Estimates, from a fitted model

# ML-estimated band gap E_g [eV]; ML-estimated volume per atom [Å³]; ML-estimated highest optical mode frequency [cm⁻¹]; ML-estimated melting point [K]
Rb0.8Cs0.2Cl: 8.07, 36.3, 132, 930
Na2V2PbO14: 2.30, 14.84, 1030, 670
CeCuSeO: 1.92, 17.61, 386, 1800
KCaGa2F9: 8.59, 13.68, 632, 1100
ZnAgTe2: 0.80, 28.0, 178, 1000
SrCuRhS3: 1.25, 19.43, 356, 1300
Rb0.06Cs0.94PbBr3 (Pnma, #62): 2.46, 38.2, 144, 750
KSmSe1.88O0.12: 2.86, 29.1, 215, 1600